# Values estimated by a neural network (not calculations)

When tetragonal Ta-Ni-Hg compound TaNi3Hg2 (P4/mmm) is calculated with ML-r2SCAN, the width of hyperbolic range is 0.00 eV.
We ran ML-r2SCAN on trigonal Ta-Ti-Nb-V compound Ta8Ti5Nb16V4 (P3m1) and found that its width of hyperbolic range is 0.00 eV.
When hexagonal Lu-Ti-Sc compound LuTiSc3 (P63/mmc) is calculated with ML-r2SCAN, the width of hyperbolic range is 0.00 eV.
When tetragonal Zr-Ti-In-Fe compound Zr5Ti12In5Fe6 (P4/mmm) is calculated with ML-r2SCAN, the width of hyperbolic range is 0.00 eV.
We ran ML-r2SCAN on Cu9NiTe3Pd3Se7 (P4/nmm) and found that its width of hyperbolic range is 0.00 eV.
When monoclinic palladium platinum arsenide (Pd4Pt2As) (C2/m) is calculated with ML-r2SCAN, the width of hyperbolic range is 0.00 eV.
We ran ML-r2SCAN on YIr3Cu2 (P6/mmm) and found that its width of hyperbolic range is 0.00 eV.
We ran ML-r2SCAN on monoclinic AsSSm (P21) and found that its width of hyperbolic range is 0.00 eV.